## Ta2NbAl8V4Pd15 (Cmcm)
ML-r2SCAN results
shear wave velocity: 2.69 km s⁻¹

## La3Y3Ta2Si7 (P6_3/mmc)
ML-r2SCAN results
shear wave velocity: 3.14 km s⁻¹

## SnAu7 (Fm-3m)
ML-r2SCAN results
shear wave velocity: 0.963 km s⁻¹

## LaRhO4 (P2_1/c)
ML-r2SCAN+U results
shear wave velocity: 2.83 km s⁻¹

## ScTaTi3N4 (P2_1)
ML-r2SCAN results
shear wave velocity: 4.83 km s⁻¹

## PtAgAu6 (P4/mmm)
ML-r2SCAN results
shear wave velocity: 1.190 km s⁻¹

## ScPdSn (P-62m)
ML-r2SCAN results
shear wave velocity: 2.50 km s⁻¹

## Nb2AlZnGa2 (P6/mmm)
ML-r2SCAN results
shear wave velocity: 3.64 km s⁻¹

## VNbO4 (P-1)
ML-r2SCAN+U results
shear wave velocity: 3.91 km s⁻¹

## La2MgZr3N6 (C2/m)
ML-r2SCAN results
shear wave velocity: 4.24 km s⁻¹

## ScPdIn3 (Pnma)
ML-r2SCAN results
shear wave velocity: 1.99 km s⁻¹

## BaCaLa2Te4 (P2/m)
ML-r2SCAN+rVV10 results
shear wave velocity: 2.08 km s⁻¹

## Ca2Zn7Co9CuSe2O26 (Pmm2)
ML-r2SCAN results
shear wave velocity: 3.11 km s⁻¹

## YbCaAg2Bi2 (P3m1)
ML-r2SCAN+rVV10 results
shear wave velocity: 1.69 km s⁻¹

## Ba2ZnSiS5 (Cmc2_1)
ML-r2SCAN+rVV10 results
shear wave velocity: 2.28 km s⁻¹

## HfY9Ge2 (P4/mmm)
ML-r2SCAN results
shear wave velocity: 2.40 km s⁻¹

## Mg2Rh4AlSn (C2/m)
ML-r2SCAN results
shear wave velocity: 3.28 km s⁻¹

## K4Bi8SO21 (Aea2)
ML-r2SCAN+U results
shear wave velocity: 2.15 km s⁻¹

## Sn15TiO17 (Pmm2)
ML-r2SCAN+rVV10 results
shear wave velocity: 1.94 km s⁻¹

## RaAu2AlGe (P4/nmm)
ML-r2SCAN results
shear wave velocity: 1.70 km s⁻¹

## BaY2Bi2S (P4/mmm)
ML-r2SCAN+rVV10 results
shear wave velocity: 2.06 km s⁻¹

## HfCrCo2Ir2Al2 (P-4m2)
ML-r2SCAN results
shear wave velocity: 2.95 km s⁻¹

## PoV4Sc8 (P63/mmc)
ML-r2SCAN results
shear wave velocity: 2.69 km s⁻¹

## Ti2CaGaO (P4/mmm)
ML-r2SCAN+rVV10 results
shear wave velocity: 3.52 km s⁻¹

## GaIrPt6 (P4/mmm)
ML-r2SCAN results
shear wave velocity: 1.95 km s⁻¹

## BaIr2Al9 (P1)
ML-r2SCAN results
shear wave velocity: 3.25 km s⁻¹

## YO3 (Cmcm)
ML-r2SCAN+rVV10 results
shear wave velocity: 3.35 km s⁻¹

## LaMg2Ru (Cmcm)
ML-r2SCAN results
shear wave velocity: 2.15 km s⁻¹

## CaMg14Ga (Amm2)
ML-r2SCAN results
shear wave velocity: 2.98 km s⁻¹

## ZrAlCu4 (P4/mmm)
ML-r2SCAN results
shear wave velocity: 2.55 km s⁻¹

## Ni12CuGa3 (P4/mmm)
ML-r2SCAN results
shear wave velocity: 3.08 km s⁻¹

## Ir7InSi8 (P-1)
ML-r2SCAN results
shear wave velocity: 2.87 km s⁻¹